Within ML-r²SCAN+rVV10, melt-quenched amorphous Ti₀.₅₇Zr₀.₂₈Si₀.₁₅O₂ (remark: a learned potential made the glass) is found to have a density of 4.1 g/cm³.
Within ML-r²SCAN+rVV10, amorphous Zn21Sb4Se75 (remark: a learned potential made the glass) is found to have a density of 4.6 g/cm³.
Within ML-r²SCAN+rVV10, melt-quenched amorphous In₁₉Ir₁₆S₅Te₆₀ (remark: a learned potential made the glass) is found to have a density of 6.6 g/cm³.
Within ML-r²SCAN, a-Fe₅₉Ir₃₃Pt₈ (remark: a learned potential made the glass) is found to have a density of 12.8 g/cm³.
Within ML-r²SCAN, amorphous Co78Fe14P8 (remark: a learned potential made the glass) is found to have a density of 8.4 g/cm³.
Within ML-r²SCAN+rVV10, melt-quenched amorphous Si₀.₆₄Al₀.₂₂Ca₀.₁₄OxNy (N/(N+O) = 0.3) (remark: a learned potential made the glass) is found to have a density of 2.8 g/cm³.
Within ML-r²SCAN+rVV10, melt-quenched amorphous Sr₀.₆Bi₀.₄O₁.₂ (remark: a learned potential made the glass) is found to have a density of 6.1 g/cm³.
Within ML-r²SCAN, a-B₇Co₂₉Fe₅₈P₆ (remark: a learned potential made the glass) is found to have a density of 7.7 g/cm³.
amorphous W72Nb28 oxide was studied in ML-r²SCAN+rVV10 (remark: a learned potential made the glass), where its density equals 4.9 g/cm³.
melt-quenched amorphous Al₀.₉₈Y₀.₀₂O₁.₅ was studied in ML-r²SCAN+rVV10 (remark: a learned potential made the glass), where its density equals 3.2 g/cm³.
melt-quenched amorphous Ga₀.₄₆Sn₀.₄₂W₀.₁₂O₁.₈₉ was studied in ML-r²SCAN+rVV10 (remark: a learned potential made the glass), where its density equals 6.1 g/cm³.
Within ML-r²SCAN+rVV10, melt-quenched amorphous Ta₀.₄₅Sr₀.₂₃Al₀.₁₆Zr₀.₁₆O₁.₉₁₅ (remark: a learned potential made the glass) is found to have a density of 6.2 g/cm³.
Within ML-r²SCAN+rVV10, melt-quenched amorphous Hf₀.₇₂Al₀.₁₆La₀.₁₂O₁.₈₆ (remark: a learned potential made the glass) is found to have a density of 8.3 g/cm³.
Within ML-r²SCAN+rVV10, melt-quenched amorphous Ge₁₀S₂₀Se₆₂Te₈ (remark: a learned potential made the glass) is found to have a density of 3.9 g/cm³.
Within ML-r²SCAN+rVV10, amorphous Mo84Ge11Al5 oxide (remark: a learned potential made the glass) is found to have a density of 4.4 g/cm³.
melt-quenched amorphous Ge₂₁Se₆₆Sn₁₃ was studied in ML-r²SCAN+rVV10 (remark: a learned potential made the glass), where its density equals 4.5 g/cm³.